In place of calculations or measurements, all entries below give a machine-learned model's estimate of what the named method would yield. Some random noise has been added.

For reference, the ML-estimated r²SCAN interfacial segregation energy for the aluminum interstitial sitting between the a-Y$_{0.6}$B$_{0.4}$O$_{1.5}$ film and the silicon(001) surface (remark: an idealized interface; a learned potential made the glass) is -1.13 eV.
With ML-estimated HSE06, the binding energy (positive if they attract) (between neutral defects) for the iron-platinum pair (Feᵢ–Ptᵢ) in θ-alumina is 2.0 eV.
In ML-estimated HSE06, the binding energy (neutral pair from neutral constituents, > 0 is attractive) associated with Re on Al's site next to interstitial B in theta-Al2O3 (C2/m) is 2.5 eV.
For the binding energy E$_{b}$ for neutral pair from neutral constituents (positive means attraction) for a vacancy on the Ge sublattice adjacent to a W-on-Ge substitution in tetragonal germanium dioxide, the ML-estimated HSE06 value is 3.84 eV.
